These calculated values have been blurred a little, so none is exact.

The binding energy (positive if they attract) (between neutral defects) for a defect pair of a Be-on-Ga substitution and a Ca-on-Ga substitution in β-Ga$_2$O$_3$ (C2/m), according to approximate HSE06, is 1.09 eV.
Note on the ScNi$_2$Ga/Ga$_2$AsP(001) interface (remark: this method failed its lab check): electron barrier with approximate r2SCAN with HSE06 band edges is 1.34 eV.
The approximate HSE06 functional places the metastable transition level below conduction band (+3/+2) for a defect pair of a C-on-O substitution and a Ti-on-Hf substitution in HfZrO$_4$ (Pc, modeled as an ordered alloy) at 3.38 eV.
For a defect pair of a Be-on-Ga substitution and a Ga-site vacancy in zinc-blende GaSb, the binding energy (positive if they attract) (Fermi level at the conduction band's bottom) expected from approximate HSE06 is -0.72 eV.
Note on a defect pair of an Al-on-Ge substitution and a N-on-O substitution in argutite (GeO$_2$) (remark: Al_Ge–N_O(+3) has rearranged away from the named sites): transition level above valence band (+3/-1) with approximate r2SCAN is about 0.2 eV.
If you need the vacancy formation energy for diffusion of the W$_{\mathrm{Rh}}$-V$_{\mathrm{Rh}}$ complex in Rh (Fm$\bar{3}$m, fcc), approximate r2SCAN gives 1.6 eV.
For Ti$_{\mathrm{i}}$ diffusion in ZnO (P6$_3$mc, wurtzite, +4 charge state) (remark: In r2SCAN a form with the displaced host atom further from the guest, or the host further rearranged, lies up to 0.5 eV below the lowest compact form), we find the approximate HSE06 migration barrier (within the (0 0 1) plane) to be 2.00 eV.
At the approximate dielectric-dependent hybrid+SOC level, the electron barrier from the first layer into the second for CaZrO$_3$/PbHf$_{0.75}$Ge$_{0.25}$O$_3$ on BiScO$_3$(001) (remark: this method failed a lab check: barrier for electrons) is about -2.0 eV.
The approximate r2SCAN+rVV10 with HSE06 band edges data give the valence offset (film less substrate) for the cubic InP(110)/orthorhombic ScAlN$_2$(010) [wurtzite (10-10)] interface as 1.4 eV.
Next is diffusion of the Mn$_{\mathrm{Ir}}$-V$_{\mathrm{Ir}}$ complex in Ir (Fm$\bar{3}$m, fcc), where approximate r2SCAN puts the vacancy formation energy at about 1.69 eV.
Q: What is the approximate r2SCAN (Ansatz, on a learned potential's structure, coarse mesh) segregation energy per defect for a Σ27(552) CSL boundary in molybdenum with an interstitial S atom in void 1? A: -2.34 eV.
In the case of B in place of Al or In at the interface of In0.5Al0.5As on InP(001) (1.43×10¹⁴ per cm²), the partition energy (inside In0.5Al0.5As less inside InP) from approximate r2SCAN is about 0.16 eV.
Result for a defect pair of a Ba-on-Hf substitution and an O-site vacancy in baddeleyite-type HfO$_2$ (remark: the host may rearrange around Ba_Hf(0)), approximate HSE06 level, binding energy (positive if they attract) (between neutral defects): 7.04 eV.
